crystal & symmetry & method & compression modulus [GPa] \\
\hline
LiY2TmTi2O10 & C2/m & ML-PBEsol & 133 \\
HfZn$_{8}$ & I4/mmm & ML-r²SCAN & 100 \\
Ru$_{3}$Zn$_{2}$Bi & P$\bar{3}$m1 & ML-r²SCAN & 188 \\
Rh$_{4}$Zn$_{3}$Ga & I4/mmm & ML-r²SCAN & 202 \\